{"formula": "Co5B2As", "sg": "I4/mcm", "xc": "ML-r2SCAN meta-GGA", "plasma frequency ωp [eV]": 2.8}
{"formula": "Sc3Y3Fe4", "sg": "No. 38", "xc": "ML-r2SCAN meta-GGA", "plasma frequency ωp [eV]": 1.6}
{"formula": "Hf2IrRhS2", "sg": "No. 107", "xc": "ML-r2SCAN meta-GGA", "plasma frequency ωp [eV]": 3.1}
{"formula": "Sc3Pt2In3", "sg": "No. 189", "xc": "ML-r2SCAN meta-GGA", "plasma frequency ωp [eV]": 4.2}
{"formula": "YMg4Ni2", "sg": "No. 156", "xc": "ML-r2SCAN meta-GGA", "plasma frequency ωp [eV]": 3.9}
{"formula": "Mn5Ga3Bi2Pd10", "sg": "I4/mmm", "xc": "ML-r2SCAN meta-GGA", "plasma frequency ωp [eV]": 4.5}
{"formula": "Sc2Ga4Cu13Ni6P", "sg": "No. 119", "xc": "ML-r2SCAN meta-GGA", "plasma frequency ωp [eV]": 3.8}
{"formula": "Ir3InGa2", "sg": "P-3m1", "xc": "ML-r2SCAN meta-GGA", "plasma frequency ωp [eV]": 4.9}
{"formula": "Mo2CuPd", "sg": "P4/mmm", "xc": "ML-r2SCAN meta-GGA", "plasma frequency ωp [eV]": 6.0}
{"formula": "Ba5Al5Sn", "sg": "P4/mmm", "xc": "ML-r2SCAN meta-GGA", "plasma frequency ωp [eV]": 2.3}
{"formula": "La3Ge", "sg": "No. 86", "xc": "ML-r2SCAN meta-GGA", "plasma frequency ωp [eV]": 1.4}
{"formula": "Co3Ir", "sg": "P2/c", "xc": "ML-r2SCAN meta-GGA", "plasma frequency ωp [eV]": 5.3}
{"formula": "YMn15Ga5Fe2", "sg": "No. 115", "xc": "ML-r2SCAN meta-GGA", "plasma frequency ωp [eV]": 1.8}
{"formula": "Eu3AlP3", "sg": "No. 64", "xc": "ML-r2SCAN+rVV10", "plasma frequency ωp [eV]": 0.6}
{"formula": "Ba2Sr6Sb9Mo12As3", "sg": "No. 1", "xc": "ML-r2SCAN+rVV10", "plasma frequency ωp [eV]": 1.1}
{"formula": "Zr2PdPt3Si4", "sg": "No. 115", "xc": "ML-r2SCAN meta-GGA", "plasma frequency ωp [eV]": 3.6}